Estimated by a model fitted to DFT

Pt(111) on a TiC(110) (rock salt type) substrate by surrogate r2SCAN+rVV10 (remark: this method has passed no lab check, and failed one on pairs that react) => W$_{sep}$ 5 J/m^2
Pm-3m PdCu3(111) on Fm-3m Co(100) by surrogate r2SCAN+rVV10 => W$_{sep}$ 3.5 J/m^2
Fm-3m ThP(100) on Fm-3m Au(110) by surrogate r2SCAN+rVV10 => W$_{sep}$ 2.4 J/m^2
film of P6$_{2}$22 NbSi$_{2}$(10$\bar{1}$0) on P3$_{2}$21 SiO$_{2}$(10$\bar{1}$1) by surrogate r2SCAN+rVV10 (remark: this method failed a lab check: work of separation) => W$_{sep}$ 2.5 J/m^2